# Values estimated by a neural network for possibly hypothetical materials

When a Nb-for-W substitution (Nb_W) in monoclinic AlWN3 [C2/c, #15] (at the chemical potential limit most favorable to the defect) is calculated with ML-r2SCAN with HSE06 band edges (remark: further charges may be stable), the formation energy with Fermi level in mid gap is 1.70 eV.